At the ML-r2SCAN+rVV10 with HSE06 band edges level, the Al(In) defect in tetragonal Ba₄In₂Te₂Se₅ [P4/mbm] (remark: further charges may be stable) shows a transition level above valence band (+1/0) of 0.03 eV. At the ML-r2SCAN+rVV10 level, rhombohedral Na₄CaH₆ [R-3c] shows a mean electron mass of 0.82 electron masses. At the ML model of a dielectric-dependent hybrid + SOC level, NaNbO3/SrSnO3 on LSAT(001) (remark: this method failed a lab check) shows a hole barrier from the first layer into the second of 0.52 eV. According to ML-r2SCAN, the (001) surface of MoP [I41/amd] has a surface energy of 1.95 J/m². At the ML-r2SCAN+rVV10 level, PtSi(111) with a Zr(0001) overlayer (remark: this method failed a lab check) shows a work of separation of 4.06 J/m². At the ML-r2SCAN+rVV10 level, tetragonal Ga₂SbAs [P-4m2] shows a bulk modulus of 64 GPa. At the ML-r2SCAN level, the (101) orthorhombic Sr₄HfZrO₈ surface [Cmmm] shows a surface energy of 1.03 J/m². According to ML-r2SCAN, the (11-1) monoclinic O₂Pd₇ surface [C2/m] has a surface energy of 1.25 J/m². According to ML-r2SCAN with HSE06's shift, amorphous 76ZrO₂–24SiO₂ (mol%) (remark: a learned potential made the glass; this method failed a lab check) has an estimated Tauc gap of 5.27 eV. At the ML model of the study of a defect (r2SCAN, against HSE06's band edges) level, the Hᵢ defect in monoclinic Cd₅ZnO₆ [C2/m] (remark: further charges may be stable) shows a defect's formation energy in mid-gap, under the growth that favours it of -0.45 eV. At the ML-HSE06 level, the Y(Ca) defect in monoclinic Ca₃ZrSi₂O₉ [P2₁/c] (remark: further charges may be stable) shows a transition level above valence band (+1/0) of 5.47 eV. At the ML-r2SCAN+rVV10 with HSE06 band edges level, trigonal SiO₂(10-10) with a tetragonal Ti₅Se₄(100) overlayer (remark: this method failed a lab check) shows an electron barrier of 2.87 eV.